| Compound | Space group | Theory | Maximum spin moment within an atomic sphere [μ_B] |
|---|---|---|---|
| LaMn₂CP | Cmcm, No. 63 | ML-r2SCAN | 2.70 |